According to ML-r²SCAN, amorphous In<sub>2</sub>O<sub>3</sub>-GeO<sub>2</sub> (molar ratio 62.6:37.4) (remark: a learned potential made the glass) has a dielectric constant κ (static) of 14.5.
According to ML-r2SCAN+rVV10, a TiAl<sub>3</sub> (101)/cubic HfO<sub>2</sub> (111) junction (remark: this method failed a lab check) has a work of separation W<sub>sep</sub> of 1.46 J/m².
At the ML model of the study of a defect (r2SCAN, against HSE06's band edges, with one trapped carrier's self-interaction removed) level, interstitial hydrogen in Li<sub>3</sub>AlN<sub>2</sub> in No. 206 (remark: further charges may be stable) shows a mid-gap defect formation energy in the most favourable chemical-potential limit of 1.44 eV.
According to ML-HSE06, ZnAlAsSe in No. 29 has a predicted band-gap energy of 2.61 eV.
According to ML-DD-RSH-CAM, interstitial H in ZnAs2O4 in P21/c (remark: further charges may be stable) has an acceptor level (-/0) above E<sub>v</sub> of 4.51 eV.
According to ML-r2SCAN+rVV10, Pm-3m TbZn(110) on P63mc CdBr2(0001) [4H polytype] (remark: this method failed a lab check) has a work of separation W<sub>sep</sub> of 0.71 J/m².
According to ML-DD-RSH-CAM, a missing fluorine atom (V(F)) in ScCsF₄ in P2₁3 (remark: further charges may be stable) has an acceptor level (-/0) above E<sub>v</sub> of 9.34 eV.
At the ML-r²SCAN level, the (201) surface of RbSO2F in P21/m shows a γ<sub>surf</sub> of 0.15 J/m².
At the ML-HSE06 with spin–orbit coupling level, GaSb<sub>0.5</sub>As<sub>0.5</sub>/Al<sub>0.75</sub>In<sub>0.25</sub>As, (001) orientation, at the in-plane lattice constant of GaAs (remark: this method failed a lab check) shows a band offset VBM(GaAs<sub>0.5</sub>Sb<sub>0.5</sub>) − VBM(In<sub>0.25</sub>Al<sub>0.75</sub>As) of 0.98 eV.
At the ML-r²SCAN level, a (011)-oriented CeMnCrB<sub>6</sub> surface in No. 12 shows an electron work function of 3.72 eV.
At the ML-r²SCAN level, the Al<sub>2</sub>O<sub>3</sub>/largely disordered La<sub>3</sub>Ni interface, with 7 interfacial O atoms per nm² (remark: a learned potential made the glass) shows a rigid work of separation of 3.09 J/m².
At the ML-r²SCAN level, amorphous Y51La30Se12Ti7 oxide (remark: a learned potential made the glass) shows a predicted bandgap energy with band tails included of 3.49 eV.
According to ML-r²SCAN, a (111)-oriented FeMo<sub>2</sub> surface in No. 227 has a r²SCAN adsorption energy of H<sub>2</sub>O of -0.76 eV.
According to ML-r2SCAN with HSE06's shift, amorphous Bi<sub>2</sub>O<sub>3</sub>-SiO<sub>2</sub>-Ta<sub>2</sub>O<sub>5</sub> (molar ratio 58.8:31.9:9.2) (remark: a learned potential made the glass; this method failed a lab check) has a predicted Tauc band gap of 3.63 eV.
At the ML-r²SCAN level, the (11-20) surface of Hf2S3 in R-3 shows an electron work function of 4.33 eV.
According to ML-r2SCAN+rVV10 with HSE06 band edges, the Sr<sub>3</sub>Ti<sub>2</sub>O<sub>7</sub> (001)/Ba<sub>3</sub>W<sub>2</sub>O<sub>9</sub> (01-12) heterointerface has a band offset VBM(Sr<sub>3</sub>Ti<sub>2</sub>O<sub>7</sub>) − VBM(Ba<sub>3</sub>W<sub>2</sub>O<sub>9</sub>) of 1.56 eV.
At the ML-r2SCAN with hybrid band edges level, the Hf<sub>2</sub>Y<sub>2</sub>O<sub>7</sub>/AlGaAs<sub>2</sub> interface (remark: a learned potential made the glass; this method failed a lab check) shows a ΔE<sub>c</sub> (Hf<sub>2</sub>Y<sub>2</sub>O<sub>7</sub> relative to AlGaAs<sub>2</sub>) of 1.33 eV.
At the ML-r2SCAN+rVV10 level, Fe<sub>2</sub>PdS<sub>4</sub> in No. 13 shows an E<sub>form</sub> of -0.44 eV atom⁻¹.
At the ML-r²SCAN level, a single C ↔ Cu site swap in C<sub>12</sub>H<sub>14</sub>CuN<sub>4</sub>O<sub>5</sub> in No. 5 (charge: 0) shows a formation energy of a pair of neighbouring anti-site defects of 3.16 eV.
According to ML-r²SCAN, Cs<sub>8</sub>K<sub>8</sub>Pb<sub>15</sub>OsCl<sub>48</sub> in No. 1 has an effective mass of electrons of 8.0 m_e.
According to ML-r2SCAN+rVV10, a CaSe (100)/monoclinic MoO<sub>2</sub> (10-1) junction, fit 2 (remark: this method failed a lab check) has a work of separation W<sub>sep</sub> of 0.58 J/m².
At the ML-r2SCAN+rVV10 level, a Sc (0001) coating on spinel-structured ZnAl<sub>2</sub>O<sub>4</sub> (001) (remark: this method failed a lab check) shows a work of separation W<sub>sep</sub> of 2.36 J/m².
According to ML-r2SCAN+U+rVV10, a (100)-oriented schafarzikite-type CoSb<sub>2</sub>O<sub>4</sub> surface has an E<sub>vac</sub> − E<sub>VBM</sub> of 5.87 eV.
According to ML-HSE06 with spin–orbit coupling, Al<sub>0.0625</sub>Ga<sub>0.9375</sub>As<sub>0.9375</sub>Sb<sub>0.0625</sub>/In<sub>0.1875</sub>Ga<sub>0.8125</sub>As<sub>0.3125</sub>P<sub>0.6875</sub>, (001) orientation, at the in-plane lattice constant of AlAs<sub>0.875</sub>Sb<sub>0.125</sub> (remark: this method failed a lab check) has a band offset VBM(Al<sub>0.0625</sub>Ga<sub>0.9375</sub>As<sub>0.9375</sub>Sb<sub>0.0625</sub>) − VBM(In<sub>0.1875</sub>Ga<sub>0.8125</sub>As<sub>0.3125</sub>P<sub>0.6875</sub>) of 0.24 eV.